Estimates from a network trained on simulations for materials that may not exist

BaSr2UO6 (P21/c) by ML-r2SCAN meta-GGA → mh* 3.6 m0
C16H14BN6Fe (P21, No. 4) by ML-r2SCAN+rVV10 → mh* 17.3 m0
Cs2F7P (Fm-3m, No. 225) by ML-r2SCAN+rVV10 → mh* 9.5 m0
C14H12Ta2O2 (P21/c, No. 14) by ML-r2SCAN+rVV10 → mh* 7.1 m0
F4K2O2Os (C2/c, No. 15) by ML-r2SCAN+rVV10 → mh* 20.9 m0
HfRhSb (F-43m, No. 216) by ML-r2SCAN meta-GGA → mh* 0.52 m0
Cs2PbCdBr3Cl3 (R3) by ML-r2SCAN+rVV10 → mh* 0.74 m0
F3KRb2 (Immm, No. 71) by ML-r2SCAN meta-GGA → mh* 3.8 m0